Estimated by a model fitted to DFT

estimated HSE predicts that a beryllium–calcium defect pair (Be$_{W}$–Ca$_{W}$) in tungstenite (tungsten disulphide) (P6$_{3}$/mmc, No. 194) (remark: shallow levels aren't counted) has a transition level above valence band (0/-1) of 0.43 eV.